Properties predicted by machine learning for known or invented materials:

Q: What does ML-r²SCAN+rVV10 give for the (104) surface of CoGe5Te2 (P-1)?
A: The workfunction is 4.62 eV.

Q: What does ML-r²SCAN give for the (331) facet of LiFe<sub>2</sub>Al (Fm-3m, No. 225)?
A: The H adsorption energy (r2SCAN) is -0.72 eV.

Q: What does ML-r²SCAN+rVV10 give for monoclinic ZnWO<sub>4</sub>(110) on tetragonal ZnSnAs<sub>2</sub>(110) (remark: this method failed a lab check)?
A: The separation work is 0.62 J/m².

Task: estimate the ML-r²SCAN+D3 result for glassy Se-Si-Te-Ga (29 at.% Si, 27 at.% Te and 7 at.% Ga, balance Se) (remark: a learned potential made the glass).
Answer: energy of formation per atom -0.24 eV atom⁻¹

Q: What does ML-r²SCAN give for an AlY electrode on a-Al<sub>2</sub>O<sub>3</sub>, with 4.5 O/nm² at the interface (remark: a learned potential made the glass)?
A: The unrelaxed work of adhesion is 2.74 J/m².

Task: estimate the ML-r²SCAN result for Mg<sub>2</sub>MnZnIn<sub>4</sub>Pt<sub>8</sub> (P4/mmm, No. 123).
Answer: elastic shear modulus 49 GPa

Q: What does ML-r²SCAN give for a neutral aluminum vacancy defect in Y<sub>4</sub>AlN (P6<sub>3</sub>/mmc, No. 194) (Al-rich)?
A: The ΔE<sub>f</sub> is 2.70 eV.

Q: What does ML-r²SCAN give for crystalline MoW on amorphous HfO2 with 4.5 O/nm² between them (remark: a learned potential made the glass; this method failed a lab check)?
A: The EWF is 4.20 eV.

Task: estimate the ML-r²SCAN result for the (10-10) facet of ordered In<sub>0.25</sub>Ga<sub>0.75</sub>N (P6<sub>3</sub>mc, No. 186).
Answer: γ<sub>surf</sub> 1.64 J/m²

Q: What does ML-r²SCAN+rVV10 give for a Sb(0001) coating on LaScO<sub>3</sub>(100) (remark: this method failed a lab check)?
A: The ideal work of separation (W<sub>sep</sub>) is 0.40 J/m².

Q: What does ML-r²SCAN give for BaTc<sub>2</sub>O<sub>8</sub> (P-3m1, No. 164)?
A: The elastic shear modulus is 9.1 GPa.

Q: What does ML-DD-RSH-CAM give for substitutional antimony on the tellurium site in Cu<sub>3</sub>Ga<sub>3</sub>Te<sub>4</sub>Se<sub>2</sub> (C2, No. 5) (remark: further charges may be stable)?
A: The (0/−1) level relative to the valence band maximum is 0.22 eV.